All results below come from a machine-learned surrogate that estimates what the named method would give; none is a calculation or measurement. Some random noise has been added.

The table lists the estimated r2SCAN bulk-to-interface segregation energy for interstitial F placed at the ZrGe2-on-Ge(001) interface (remark: an idealized interface) as -1.7 eV.
In estimated r2SCAN, the best-site segregation energy associated with the amorphous Zr0.9Al0.1O1.95/Si(001) heterointerface hosting substitutional N on the Si site (remark: an idealized interface; a learned potential made the glass) is -1.69 eV.
The estimated r2SCAN functional places the best-site segregation energy (interface minus semiconductor interior) for an interstitial C atom at the junction of amorphous SnO2 and Si(001) (remark: an idealized interface; a learned potential made the glass) at about -1.5 eV.
The short answer is that the estimated r2SCAN energy of segregation (dopant at the optimal interface site minus dopant in the semiconductor) for an interstitial C atom where Y meets Ge(001) (remark: an idealized interface) is -2.7 eV.
Our estimated r2SCAN estimate of the segregation energy (best interface site versus semiconductor bulk, negative values favour pile-up) for an extra Au atom between lattice sites at the interface of Si(001) with an overlayer of Ca (remark: an idealized interface) is -4.3 eV.
According to estimated r2SCAN, the solute segregation energy (energy with the dopant at its preferred interface site less that with it in the semiconductor) for Al at an interstitial site at the Ge(111) face beneath a layer of Ca5Si3 (remark: an idealized interface) equals -2.05 eV.
